This document contains no calculations or measurements, only machine-learned estimates of what each named method would give. Some random noise has been added.

Q: What is the estimated r2SCAN+rVV10 relaxed interfacial work of separation for Ag (001) on W<sub>2</sub>C (111) with O at an areal density of 4.1 nm^-2 where the two meet (remark: this method has passed no lab check, and failed one on pairs that react)? A: 1.1 J m-2.
Within the estimated r²SCAN approximation, the interfacial segregation energy for VN on Si (111) with interstitial Co at the interface (remark: an idealized interface) takes the value -0.7 eV.
[estimated HSE] The E$_{bind}$ for neutral defects (> 0 is attractive) for As on Si's site next to Na on Ge's site in zinc-blende SiGe (F-43m, an ordered alloy) is 1.6 eV.
Entry for the complex formed by a Ni atom occupying an In lattice site and an In monovacancy in bixbyite indium(III) oxide: estimated HSE binding energy (isolated defects minus complex) for neutral defects = 0.8 eV.
Estimated r²SCAN | interstitial Mn placed at the Zr<sub>5</sub>Ge<sub>3</sub> (Mn5Si3 type)-on-Si (100) interface (remark: an idealized interface) | bulk-to-interface segregation energy | -2.5 eV
If estimated r²SCAN is used for Se at a site normally held by Ge sitting between the V<sub>3</sub>Si (A15) film and the Ge (110) surface (remark: an idealized interface), the resulting dopant segregation energy is -2.40 eV.
Applied to the CrGe (FeSi type)/Si (111) interface with the P_Si substitutional defect (remark: an idealized interface), estimated r²SCAN gives the segregation energy (final minus initial energy as the dopant leaves the semiconductor interior for the best interface site) as about -0.50 eV.
The estimated HSE functional places the binding energy (positive if they attract) (between neutral defects) for Sb on O's site next to interstitial N in rutile TiO2 (P42/mnm) at 3.00 eV.
The table lists the estimated HSE binding energy (positive if they attract) (between neutral defects) for a defect pair of Al at an interstitial site and Li at an interstitial site in zincblende SiGe (an ordered alloy) as 0.65 eV.
